At the ML-r2SCAN with HSE06 band edges level, substitutional Pt on the Si site in Sr3Ta6Si4O26 (No. 189) (remark: further charges may be stable) shows a transition level above valence band (0/-1) of 3.3 eV.

At the ML-DFT (r2SCAN) level, the (111) facet of tribarium tungstate (Ba3WO6) (No. 14) shows a surface energy of 0.7 J/m².

At the ML-r2SCAN+U level, strontium manganese oxide (Sr12Mn6O23) (No. 2) shows a bulk modulus of 120 GPa.

At the ML-r2SCAN+rVV10 with HSE06 band edges level, MoC (11-20) [P-6m2]/BN (110) [F-43m] (remark: this method failed a lab check) shows an electron barrier of 3.1 eV.

At the ML-DFT (r2SCAN) level, germanium-selenium-sulfur glass (31 at.% Ge, 59 at.% Se and 10 at.% S) (remark: a learned potential made the glass) shows a static dielectric constant of 8.

According to ML-r2SCAN+rVV10 with HSE06 band edges, a Li3N (10-10) [P6/mmm]/CuBS2 (101) [I-42d] stack has a valence offset (film less substrate) of 0.5 eV.

According to ML-DFT (r2SCAN), Ba6Mn6Te3Au23 (No. 47) has a plasma frequency of 2.7 eV.

According to ML-HSE06 on a learned potential's paths, O vacancy (V_O) diffusion in scandium(III) oxide (Sc2O3) (No. 206) (ion charge: -2, path: the easiest) has a migration barrier of 0.9 eV.

According to ML-hybrid DFT (HSE06), SO2F2 (P4/mmm) has an estimated band gap of 8.1 eV.

According to ML-DFT (r2SCAN), the neutral Pt vacancy in platinum(IV) oxide (PtO2) (No. 61) (platinum-rich environment) has a defect formation energy of 4.8 eV.

According to ML-DFT (r2SCAN), intermetallic In3CuPt2 (No. 221) has a plasma energy in r2SCAN of 7.0 eV.

According to ML-DFT (r2SCAN), amorphous Fe85B9Ta6 (remark: a learned potential made the glass) has a density of 8.4 g/cm³.

According to an ML model of a learned potential, germanium-silicon-antimony-selenium glass (15 at.% Ge, 30 at.% Si, 9 at.% Sb and 46 at.% Se) has a density of 3.9 g/cm³.

At the ML-DFT (r2SCAN) level, Ca4MgSi2N6 (No. 70) shows an estimated band gap of 2.9 eV.

According to ML-r2SCAN+rVV10, the (301) surface of Al2CrS4 (I-4) has an ionization potential of 5.2 eV.

According to ML-r2SCAN+U, NaNpVIn3Br10 (Cm) has a hole mass of 5 m_e.

At the ML-DFT (r2SCAN) level, intermetallic NiRhAlSn (No. 216) shows a plasma frequency of 6.1 eV.

According to an ML model of the study of adsorption in HSE06+D4 (starting from r2SCAN's structures), the (100) surface of V2NiAl (P4/mmm) has an adsorption energy of OH by HSE06+D4 of -1.9 eV.

According to ML-r2SCAN+rVV10 with HSE06 band edges, a RbF (100) [Fm-3m]/HoN (100) [Fm-3m] stack (remark: 4f levels left out) has a valence offset (film less substrate) of -5.8 eV.

At the ML model of the study of adsorption in HSE06+D4 (starting from r2SCAN+rVV10's structures) level, the (100) facet of intermetallic ZrZn2 (No. 65) shows an adsorption energy of O by HSE06+D4 of -2.3 eV.

According to ML-DFT (r2SCAN), the (10-10) facet of CaLaAlGaCu4 (No. 164) has a surface energy of 1.2 J/m².

At the ML-DFT (r2SCAN) level, amorphous Si67Co19P14 oxide (remark: a learned potential made the glass) shows a static dielectric constant of 4.6.

According to ML-r2SCANh, BeGe2O5 (No. 58) has an estimated band gap of 4.6 eV.

According to ML-r2SCAN+rVV10, BaMg2P2 (0001) [P-3m1] with a TiC (100) [Fm-3m] overlayer (remark: this method failed a lab check) has a work of separation of 1.1 J/m².